Crystal  Space group  System  Functional  Remark  Result
RbInMn3O8  Cm  -  ML-r²SCAN+U  -  hole effective mass 7.8 m₀
junction between In0.875Ga0.125Sb and Al0.4375Ga0.5625As0.25Sb0.75, pseudomorphic on In0.25Al0.75Sb(001)  -  -  ML-HSE06+SOC  this method failed a lab check  band offset VBM(first layer) − VBM(second layer) 0.28 eV
crystalline NbTaN2 on amorphous ZrO2 with 2 O/nm² between them  -  -  ML-r2SCAN  a learned potential made the glass; this method failed a lab check  EWF 4.03 eV
Ga1 La1 Pd1 Rh3(001) surface  No. 10  -  ML-r2SCAN  -  r²SCAN adsorption energy of NH3 -0.96 eV
WAl–a-HfO2 interface  -  -  ML-r2SCAN  a learned potential made the glass; this method failed a lab check  EWF 3.59 eV
Dy1 Se6 Ta3  No. 182  Dy and Ta on each other's sites, charge: 0  ML-r²SCAN+rVV10  -  defect formation energy E_form of a closely spaced antisite pair 3.73 eV
Ge2 Pt5 Sr1(011) surface  No. 71  -  ML-r2SCAN  -  electron work function 3.36 eV
Ba2Ag2NpS5  C2/m  (10-1) surface  ML-r2SCAN  -  ionization potential 4.79 eV
Ba3EuCd8As8  P3  (0001) surface  ML-r²SCAN+rVV10  -  surface energy 0.68 J m-2
CdZnTe2(110) with a Ta5Si3 overlayer  -  -  ML-r2SCAN  -  specific interfacial energy 1.52 J m-2
Cmcm ZrGe2(010) on Pmc21 ScAlN2(010) [wurtzite (10-10)]  -  -  ML-r²SCAN+rVV10  this method failed a lab check  work of separation 2.20 J m-2
Sc5Al8  F-43m  (100) surface  ML-RPBE  -  DFT-RPBE CO adsorption energy -2.04 eV